Crystal	Symmetry	Case	Theory	Migration energy [eV]
Mo5Te6	P-3m1	migration of the tellurium vacancy, path: the easiest	ML-r²SCAN+rVV10 on a learned potential's paths	1.48